Output of a DFT surrogate for possibly hypothetical materials.

## CuAu(101) on PdCoO2(01−12) (delafossite structure)
ML-r2SCAN+rVV10 results
remark: this method failed a lab check
work of interfacial separation per unit area: 1.74 J/m²

## Cu (111)–SnO (001) interface
ML-r2SCAN+rVV10 results
remark: this method failed a lab check
work of interfacial separation per unit area: 1.26 J/m²

## Ta (110)–ReO3 (110) interface
ML-r2SCAN+rVV10 results
remark: this method failed a lab check
work of interfacial separation per unit area: 4.11 J/m²

## Al(111) on SrF2(111) (fluorite structure)
ML-r2SCAN+rVV10 results
remark: this method failed a lab check
work of interfacial separation per unit area: 0.40 J/m²

## Bi (0001)–Mo-terminated Mo3Si (001) interface
ML-r2SCAN+rVV10 results
remark: this method failed a lab check
work of interfacial separation per unit area: 1.71 J/m²

## Ca(111) on CaZrO3(001) (orthorhombic perovskite structure)
ML-r2SCAN+rVV10 results
remark: this method failed a lab check
work of interfacial separation per unit area: 1.21 J/m²

## TiAl (101)–Ta2Si (101) interface
ML-r2SCAN+rVV10 results
remark: this method failed a lab check
work of interfacial separation per unit area: 3.94 J/m²

## Ru (0001)–LaOCl (001) interface
ML-r2SCAN+rVV10 results
remark: this method failed a lab check
work of interfacial separation per unit area: 0.66 J/m²